Estimates for ideal, clean interfaces

Formula, Theory, Remark, Work of separation [J/m²]
cubic CoAl(110) deposited on rhombohedral RbYS2(0001), ML-predicted r2SCAN+rVV10, this method failed a lab check: work of separation, 0.31
cubic SrHg(100) deposited on rock-salt LiF(100), ML-predicted r2SCAN+rVV10, this method failed a lab check: work of separation, 0.53
Li(110)/TiO2-terminated BaTiO3(001) interface, ML-predicted r2SCAN+rVV10, this method failed a lab check: a work of adhesion's change between two substrates, 2.2
cubic PdCu3(100) deposited on orthorhombic VB(010), ML-predicted r2SCAN+rVV10, -, 4.05